Neural-network predictions for real and hypothetical materials

Q: What does ML-r²SCAN give for WTe7O24 in P-1?
A: The r2SCAN-calculated gap in the absence of spin-orbit effects is 2.0 eV.

Q: What does ML-r²SCAN give for CsDy3Se5 in Pnma (remark: 4f levels left out)?
A: The r2SCAN-calculated gap in the absence of spin-orbit effects is 1.9 eV.

Q: What does ML-r²SCAN give for Na3Tl3Ag6Pt2Se8 in Pma2?
A: The r2SCAN-calculated gap in the absence of spin-orbit effects is 0.4 eV.

Q: What does ML-r²SCAN give for K3AlAs2 in P2_1/c?
A: The r2SCAN-calculated gap in the absence of spin-orbit effects is 1.1 eV.